Estimated by a model fitted to DFT

Crystal	Theory	Remark	Work of separation [J/m²]
R-3m PtCoO2(0001) on Pnma SrNbO3(010)	estimated r2SCAN+rVV10	-	3.93
I4/mcm Mo5Ge3(110) on Fd-3m MgCu2(111)	estimated r2SCAN+rVV10	-	3.21
HfSi(210)/HfB12(100) interface	estimated r2SCAN+rVV10	-	3.51
HgIn(10-14)/BaZrN2(001) interface	estimated r2SCAN+rVV10	this method failed a lab check: work of separation	0.88
Sr3SnO(100)/HfSe3(001) interface	estimated r2SCAN+rVV10	this method failed a lab check: work of separation	1.61
Cu(111)/ScNiSb(110) interface	estimated r2SCAN+rVV10	this method failed a lab check: work of separation	2.46
LaCuO2(01-12)/BaNb2O6(001) interface	estimated r2SCAN+rVV10	-	1.95
NdMg2(110)/AgAlTe2(110) interface	estimated r2SCAN+rVV10	this method failed a lab check: work of separation	1.56
P6322 Ni3N(0001) on P63/mmc Lu(0001)	estimated r2SCAN+rVV10	-	5.51
cubic HfO2(111)/MgF2(101) interface	estimated r2SCAN+rVV10	-	1
Au(111)/Cu2SnTe3(101) interface	estimated r2SCAN+rVV10	-	1.26
InAs(110)/Dy2O2Te(103) interface	estimated r2SCAN+rVV10	-	0.55
Pnma SrY2O4(001) on R-3c AlF3(01-12)	estimated r2SCAN+rVV10	-	1.28
Be(0001)/SrPd5(11-21) interface	estimated r2SCAN+rVV10	-	3.51
Mo5Si3(100)/InSe(0001) (P-6m2) interface	estimated r2SCAN+rVV10	this method failed a lab check: work of separation	1.62
Co2FeAl(110)/CaZrO3(010) interface	estimated r2SCAN+rVV10	this method failed a lab check: work of separation	1.31
Bi(0001)/LaTe(100) interface	estimated r2SCAN+rVV10	-	0.7
Nb(110) on top of fluorite-structured NiSi2(110)	estimated r2SCAN+rVV10	this method has passed no lab check, and failed one on pairs that react	3.87
Nb4AlC3(0001)/MoP(10-11) interface	estimated r2SCAN+rVV10	-	4.4
Bi2Ru2O7(100)/LuIr2(100) interface	estimated r2SCAN+rVV10	-	4.44
NiAl(110) on top of lithium metasilicate-structured Li2SiO3(100)	estimated r2SCAN+rVV10	this method failed a lab check: a work of adhesion's change between two substrates	0.55
Nb3Se4(11-20)/TlI(001) interface	estimated r2SCAN+rVV10	this method failed a lab check: work of separation	0.53
Pd(111)/ScAl3(100) interface	estimated r2SCAN+rVV10	-	4.73
Ni3P(110)/HfS3(001) interface	estimated r2SCAN+rVV10	this method failed a lab check: work of separation	0.84
LaTe(100)/MgB2(0001) interface	estimated r2SCAN+rVV10	-	2.66
P4/nmm LaOCl(001) on P63/mmc InGaO3(11-20)	estimated r2SCAN+rVV10	-	0.67
Ni(111) on top of FeSi-structured CoSi(110)	estimated r2SCAN+rVV10	this method has passed no lab check, and failed one on pairs that react	3.9
PrHg(111)/ScRh3(110) interface	estimated r2SCAN+rVV10	-	3.54
ZrGe(001)/Mo5Ge3(110) interface	estimated r2SCAN+rVV10	-	2.92
Mo3B2(100)/Cr5B3(112) interface	estimated r2SCAN+rVV10	-	5.63
Cr3C(011)/TiGa3(001) interface	estimated r2SCAN+rVV10	-	4.42
R-3m PdCoO2(0001) on F-43m GaP(111)A	estimated r2SCAN+rVV10	this method failed a lab check: work of separation	3.27